Formula  Functional  Remark  Result
Ge0.9Sc0.1O1.42N0.35/gallium nitride interface  ML-r2SCAN with hybrid band edges  a learned potential made the glass; this method failed a lab check  electron barrier 0.85 eV
amorphous Al-Si-Ti-O (cation ratio Al:Si:Ti = 80:15:5)  ML-DFT (r2SCAN)  a learned potential made the glass  estimated gap with tail states 3.28 eV